tetragonal GeSi3 in P-4m2, No. 115, H interstitial (H_i) by an ML model of the study of a defect (r2SCAN, against HSE06's band edges) (remark: further charges may be stable) → defect formation energy (DFE) with E_F at the center of the band gap, under defect-favoring growth conditions 2.12 eV
monoclinic BaGeO3 (barium germanate) in C2/c, No. 15, In dopant on an O site (In_O), at the defect's most favorable μ limit by ML-r2SCAN with HSE06 band edges (remark: further charges may be stable) → midgap formation energy 2.51 eV